Estimated by a model fitted to DFT

F on O's site next to interstitial Li in α-quartz SiO2 (P3221) was studied in ML-estimated hybrid DFT (HSE06), where its binding energy (positive if they attract) (F_O(-1) + Li_i(+1) → F_O–Li_i(0)) equals 1.76 eV.

A Fe_Ga-C_i pair in GaAs was studied in ML-hybrid DFT (HSE06), where its binding energy (positive if they attract) (Fe_Ga(0) + C_i(+1) → Fe_Ga–C_i(+1)) equals 0.85 eV.

Within estimated hybrid DFT (HSE06), an As_O-Fe_Al pair in theta-Al2O3 is found to have a binding energy (positive if they attract) (between neutral defects) of 1.13 eV.

Within ML-estimated hybrid DFT (HSE06), a Ca_Ga-W_Ga pair in monoclinic Ga2O3 is found to have a binding energy (positive if they attract) (Fermi level at the host's own trapped hole's level) of 0.6 eV.

Within estimated hybrid DFT (HSE06), a N_O-Zn_Hf pair in tetragonal HfSiO4 (I41/amd) is found to have a binding energy (positive if they attract) (N_O(+4) + Zn_Hf(0) → N_O–Zn_Hf(+4)) of 3.7 eV.

An O_N-Sn_Al pair in AlN was studied in ML-hybrid DFT (HSE06), where its binding energy (positive if they attract) (O_N(-1) + Sn_Al(-1) → O_N–Sn_Al(-2)) equals 1.76 eV.

Within surrogate hybrid DFT (HSE06), a Ca_Hf-N_i pair in monoclinic HfO2 is found to have a binding energy (positive if they attract) (Ca_Hf(-2) + N_i(+2) → Ca_Hf–N_i(0)) of 1.7 eV.

A Si_In-O_i pair in InP was studied in ML-predicted hybrid DFT (HSE06), where its binding energy (positive if they attract) (Si_In(+1) + O_i(0) → Si_In–O_i(+1)) equals 0.45 eV.